ML-r²SCAN predicts that the Ca9BeO10 (113) surface (C2/m, no. 12) (from the bulk band edges) has an ionization energy of 4.34 eV. ML-r2SCAN+rVV10 predicts that the SiMgS3 (011) surface (P2_1/c, no. 14) (from the bulk band edges) has an ionization energy of 6.72 eV. ML-r2SCAN+rVV10 predicts that the GaSb (110) surface (F-43m, no. 216) (from the bulk band edges) has an ionization energy of 4.66 eV. ML-HSE06 predicts that the (100) surface of ZrBr4 (P2/c) (from the bulk band edges) has an ionization energy of 7.85 eV. ML-HSE06 predicts that the YCuBaS3 (110) surface (Cmcm, no. 63) (from the bulk band edges) has an ionization energy of 5.07 eV. ML-r²SCAN predicts that the K4P2Cu6·4H2O (011) surface (P2_1/c, no. 14) (from the bulk band edges) has an ionization energy of 3.22 eV. ML-r²SCAN predicts that the InSc3S6 (061) surface (C2/c, no. 15) (from the bulk band edges) has an ionization energy of 6.29 eV. ML-r²SCAN predicts that the Al2CdSe2S2 (001) surface (C2, no. 5) (from the bulk band edges) has an ionization energy of 6.88 eV. ML-r2SCAN+U predicts that the TlPO4·H2O (02-1) surface (P-1, no. 2) (from the bulk band edges) has an ionization energy of 7.82 eV. ML-r²SCAN predicts that the (100) surface of NaCrTiO4 (P21/m) (from the bulk band edges) has an ionization energy of 2.80 eV. ML-r²SCAN predicts that the RuLuCd2O6 (010) surface (P2_1/c, no. 14) (from the bulk band edges) has an ionization energy of 5.90 eV. ML-HSE06 gives the InTlS3 (100) surface (Pnma, no. 62) (from the bulk band edges) an ionization energy of 6.64 eV. ML-r2SCAN+U predicts that the Al2Ni2Ge2O9 (0001) surface (P-3c1, no. 165) (from the bulk band edges) has an ionization energy of 6.03 eV. ML-r2SCAN+rVV10 gives the Ag2SiTe3 (22-1) surface (Cc, no. 9) (from the bulk band edges) an ionization energy of 5.12 eV. ML-HSE06 gives the TiSr2Te4 (101) surface (Pnma, no. 62) (from the bulk band edges) an ionization energy of 5.51 eV. ML-HSE06 gives the (10-11) surface of FeMgO2 (R-3m) (from the bulk band edges) an ionization energy of 4.01 eV. ML-HSE06 gives the Cu2YO4 (110) surface (I4_1/a, no. 88) (from the bulk band edges) an ionization energy of 6.39 eV. ML-HSE06 predicts that the wurtz-stannite ZnCu2GeTe4 (120) surface (from the bulk band edges) has an ionization energy of 5.07 eV. ML-HSE06 predicts that the Nb2CaO6 (0001) surface (P-31m, no. 162) (from the bulk band edges) has an ionization energy of 6.74 eV. ML-r2SCAN+rVV10 gives the GaS (210) surface (P2/m, no. 10) (from the bulk band edges) an ionization energy of 5.93 eV. ML-r²SCAN gives the (120) surface of Bi2Ga2Sc2Se9 (Fmm2) (from the bulk band edges) an ionization energy of 5.86 eV. ML-HSE06 gives the CaSiO3 (01-1) surface (P-1, no. 2) (from the bulk band edges) an ionization energy of 7.40 eV. ML-HSE06 predicts that the Tl4B9S9 (001) surface (P-1, no. 2) (from the bulk band edges) has an ionization energy of 5.43 eV. ML-HSE06 predicts that the V2ThBa3I9 (11-3) surface (P-1, no. 2) (from the bulk band edges) has an ionization energy of 3.96 eV. ML-r²SCAN predicts that the ZnO (010) surface (Pbca, no. 61) (from the bulk band edges) has an ionization energy of 6.26 eV. ML-r²SCAN predicts that the Sc2Sr3O6 (101) surface (I4/mmm, no. 139) (from the bulk band edges) has an ionization energy of 4.44 eV. ML-HSE06 gives the InSe (30-31) surface (P6_3/mmc, no. 194) (from the bulk band edges) an ionization energy of 5.50 eV. ML-HSE06 gives the Ni2As2O7 (001) surface (C2/m, no. 12) (from the bulk band edges) an ionization energy of 8.66 eV. ML-HSE06 gives the Bi4PbS7 (111) surface (C2/m, no. 12) (from the bulk band edges) an ionization energy of 5.33 eV. ML-r²SCAN predicts that the Mo2MnKO8 (110) surface (P-1, no. 2) (from the bulk band edges) has an ionization energy of 6.34 eV. ML-HSE06 predicts that the CdCaSrAs2 (010) surface (Cmc2_1, no. 36) (from the bulk band edges) has an ionization energy of 3.10 eV. ML-HSE06 predicts that the Rb2CO3 (11-1) surface (P2_1/m, no. 11) (from the bulk band edges) has an ionization energy of 4.88 eV.